Neural-network predictions for known or invented materials (not calculations)

We ran ML-DFT (r2SCAN) on orthorhombic Ti2Sb2O9 (Pmmn) (temperature: 300) and found that its κL (avg., isotopically pure, 300 K, r2SCAN-BTE) is 11.6 W m-1 K-1. When orthorhombic ordered Al0.6Ga0.4Mo4Se8 (P212121) (300 K) is calculated with ML-DFT (r2SCAN), the monoisotopic lattice thermal conductivity is 4.6 W m-1 K-1. When La12Sn5S28 (P1) is calculated with ML-r²SCAN+rVV10, the κL (avg., isotopically pure, 300 K, r2SCAN-BTE) is 1.15 W m-1 K-1. When SrMg3Zn4Se8 (R3) (at 300 K) is calculated with ML-r²SCAN+rVV10, the monoisotopic lattice thermal conductivity is 2.34 W m-1 K-1. When cubic SnCo2O4 (Fd-3m) (300 K) is calculated with ML-r²SCAN+U, the monoisotopic lattice thermal conductivity is 14.3 W m-1 K-1. When tetragonal TiCu2K2Te4 (P42/mcm) is calculated with ML-r²SCAN+rVV10, the κL (avg., isotopically pure, 300 K, r2SCAN-BTE) is 1.18 W m-1 K-1. We ran ML-DFT (r2SCAN) on monoclinic TiPb2O6 (C2/m) (temperature: 300) and found that its κL (avg., isotopically pure, 300 K, r2SCAN-BTE) is 5.7 W m-1 K-1. When trigonal SnAl2Ga3Nd3O14 (P321) is calculated with ML-DFT (r2SCAN), the κL (avg., isotopically pure, 300 K, r2SCAN-BTE) is 1.37 W m-1 K-1. When tetragonal Ga2Eu6GeS8Br4 (P4mm) (300 K) is calculated with ML-r²SCAN+rVV10, the monoisotopic lattice thermal conductivity is 0.96 W m-1 K-1. When rhombohedral WGaLiSiN4 (R3m) (temperature: 300) is calculated with ML-DFT (r2SCAN), the κL (avg., isotopically pure, 300 K, r2SCAN-BTE) is 98 W m-1 K-1. When orthorhombic FeBiCs4O6 (Pmmn) is calculated with ML-DFT (r2SCAN), the κL (avg., isotopically pure, 300 K, r2SCAN-BTE) is 0.94 W m-1 K-1. When orthorhombic HfBa2Se4 (Pnma) (300 K) is calculated with ML-r²SCAN+rVV10, the monoisotopic lattice thermal conductivity is 0.49 W m-1 K-1.